To the reader: each result here is what a machine-learned model estimates the named functional would give, not a calculation or measurement. Some random noise has been added.

Next is BaGe<sub>6</sub> on Si(110) with one Fe atom in an interstitial position at the interface (remark: an idealized interface), where ML-estimated r2SCAN puts the dopant segregation energy at -1.1 eV.
Here the binding energy (positive if they attract) (between neutral defects) for C on Mo's site next to Ca on Mo's site in 2H-MoS2 (P63/mmc) is given by ML-estimated HSE06 as 1.2 eV.
Checked the ML-estimated HSE06 overall cluster binding energy (all species neutral, positive when more stable than the fully separated parts) for the B2V cluster in diamond cubic Si (Fd-3m, cubic) and got 1.5 eV.
Q: What is the ML-estimated HSE06 Eb (energy released on pairing) for neutral defects for In on Si's site next to interstitial Mn in 3C-SiC (F-43m)? A: about 2.50 eV.
For a system consisting of Cr(110) on rock salt-structured NaF(001) with 1.1e15 O atoms per square centimetre between them (remark: this method failed a lab check: a work of adhesion's change between two substrates), the ML-estimated r2SCAN+rVV10 work of adhesion (energy per area to part the interface into relaxed surfaces, leaving the impurity where the energy is lower) is 0.46 J m⁻².
With the ML-estimated r2SCAN+rVV10 functional, the work of separation after relaxation for ζ-Fe2N-structured W<sub>2</sub>C(111) coated with Sb(0001), with 2.0e14 atoms/cm² of S at the boundary (remark: this method has passed no lab check, and failed one on pairs that react) works out to 0.9 J m⁻².
System: an interstitial O atom trapped by a vacancy decorated with two S on adjacent substitutional sites in diamond-cubic Ge (remark: all defects neutral); functional: ML-estimated HSE06; interstitial trapping energy: about 2.13 eV.
Method: ML-estimated HSE06; property: pair binding energy (neutral defects, energy released on pairing); structure: Bi on Se's site next to S on Se's site in 2H-WSe2 (P63/mmc); value: about 0.5 eV.
In the case of a complex of one vacancy and one Se and one Sn on adjoining lattice sites in diamond cubic silicon (remark: all defects neutral), the total binding energy from ML-estimated HSE06 is about 4.0 eV.
What does ML-estimated r2SCAN give for the interface segregation energy (lowest-energy interface site minus semiconductor bulk site) of Ge occupying one Si site at the plane of contact between Nb and Si(100) (remark: an idealized interface)? about 0.28 eV.
Entry for the NiAl(110)/Sc-terminated aluminium diboride-structured ScB<sub>2</sub>(11-21) interface with 7.2 atoms/nm² of Cl (remark: not checked against measurements): ML-estimated r2SCAN relaxed work of separation (impurity left on the energetically preferred surface) = 0.1 J m⁻².
Result for a defect pair of interstitial Hf and Ca incorporated on the Al sublattice in zinc blende AlAs, ML-estimated HSE06 level, binding energy (positive means attraction) for neutral defects: 2.65 eV.
The relaxed work of separation (cost per unit area of detaching the film, with the impurity on the more favourable face) for Bi(0001)/Al-terminated 211 MAX-structured V<sub>2</sub>AlC(0001) with Cr at 0.43 monolayer coverage between film and substrate (remark: not checked against measurements), according to ML-estimated r2SCAN, is 0.9 J m⁻².
Note on a pair made of Zn-site B and Zn-site Ba in wurtzite ZnO (P63mc): binding energy (positive if they attract) (between neutral defects) with ML-estimated HSE06 is 0.98 eV.
